All results below come from a machine-learned surrogate that estimates what the named method would give; none is a calculation or measurement. Some random noise has been added.

The entry for an overlayer of Mo(110) on V-ended V3Si(001) (A15 structure) with 6.9 atoms of N per square nanometre at the buried interface (remark: not checked against measurements) records the ML-predicted r2SCAN work of separation (relaxed, with the impurity staying on whichever surface gives the lower energy) as 3.2 J/m2.
ML-predicted r2SCAN puts the relaxed work of separation for Ru(0001) in contact with rock salt-type SrO(110) across an interface containing Cl at a dose of 1.1e15 cm^-2 (remark: not checked against measurements) at 0.7 J/m².
For Bi(0001) on MoN-ended δ-MoN-type MoN(11-20) with Cl at 0.57 monolayer coverage between them (remark: not checked against measurements), the work of separation (relaxed separated slabs minus the joined interface, per unit area, with the impurity on its preferred side) at the ML-predicted r2SCAN level of theory is 0.2 J/m².
For Pd(001) in contact with CdF2(111) (fluorite structure) across an interface containing 6.4 N atoms per square nanometre (remark: not checked against measurements), ML-predicted r2SCAN gives the film-substrate work of separation (including relaxation, with the impurity remaining on the surface where it is more stable) as 0.3 J/m2.
The ML-predicted r2SCAN+rVV10 functional places the relaxed film-substrate work of separation for the CuZn(110)/CuAl2-type Ni2B(101) interface after the addition of S impurities at 7.3e14 cm⁻² (remark: this method has passed no lab check, and failed one on pairs that react) at 1.7 J/m².
